Output of a DFT surrogate for real and hypothetical materials (not first-principles results):

Calculations on triclinic La$_{3}$Y$_{2}$InSnSe$_{10}$ [No. 1] with ML-r2SCAN and r2SCAN+rVV10 yield a static dielectric constant of 24.7.
With ML-r2SCAN, we obtain for orthorhombic AgNiCoO$_{4}$ [No. 57] a static dielectric constant of 12.6.
With ML-r2SCAN, we obtain for In3AlP4 [P-43m] a static dielectric constant of 11.7.
With ML-HSE06, we obtain for Be3SO6 [R3] a static dielectric constant of 6.7.
With ML-r2SCANh, we obtain for monoclinic sodium orthoantimonate (Na$_{3}$SbO$_{4}$) [No. 13] a static dielectric constant of 9.0.
Calculations on Sr3As2S6 [C2/c] with ML-r2SCAN yield a static dielectric constant of 11.8.
Calculations on Cd3AsBr3 [Pm] with ML-HSEsol yield a static dielectric constant of 8.3.
Calculations on trigonal Ga$_{3}$B$_{5}$CN$_{8}$ [No. 156] with ML-r2SCAN yield a static dielectric constant of 8.9.
Calculations on orthorhombic Sr$_{3}$ZrSe$_{5}$ [No. 62] with ML-r2SCANh yield a static dielectric constant of 15.9.
With ML-r2SCAN, we obtain for orthorhombic BiInNb$_{2}$O$_{8}$ [No. 61] a static dielectric constant of 41.7.
With ML-r2SCAN, we obtain for monoclinic Bi$_{2}$GeSe$_{5}$ [No. 14] a static dielectric constant of 34.5.
Calculations on monoclinic KTbCuO$_{3}$ [No. 12] with ML-r2SCAN+U, with HSE06's ε∞ yield a static dielectric constant of 11.3.
With ML-r2SCAN+U and HSE06, we obtain for trigonal RbMgGaF$_{6}$ [No. 163] a static dielectric constant of 5.20.
With ML-r2SCAN, we obtain for Gd4Ga2O9 [Pnma] a static dielectric constant of 14.1.
Calculations on triclinic Li$_{3}$Ni$_{4}$SbO$_{8}$ [No. 2] with ML-r2SCAN+U and HSE06 yield a static dielectric constant of 13.6.
Calculations on AgInTeSe [I212121] with ML-r2SCAN and r2SCAN+rVV10 yield a static dielectric constant of 11.8.